Estimated by a model fitted to DFT

3C-SiC [F-43m], Bi on Si's site next to Sc on C's site by estimated hybrid DFT (HSE06) -> complex binding energy for (Bi_{Si}-Sc_{C})× from Bi_{Si}• + Sc_{C}′ (positive means attraction) 0.98 eV
monoclinic HfO2, Be interstitial neighboring the Mn interstitial (Be_{i}–Mn_{i}) by ML-hybrid DFT (HSE06) -> complex binding energy for (Be_{i}-Mn_{i})•••• from Be_{i}•• + Mn_{i}•• (positive means attraction) -0.7 eV
diamond cubic Si, P on a lattice site neighboring Pd on a lattice site (P_{Si}–Pd_{Si}) by estimated hybrid DFT (HSE06) -> complex binding energy for neutral pair from neutral constituents (positive means attraction) 1.14 eV
wurtzite GaN [P6_3mc, No. 186], C substituting for Ga neighboring Ta substituting for Ga (C_{Ga}–Ta_{Ga}) by estimated hybrid DFT (HSE06) -> complex binding energy for (C_{Ga}-Ta_{Ga})••• from C_{Ga}• + Ta_{Ga}•• (positive means attraction) -0.1 eV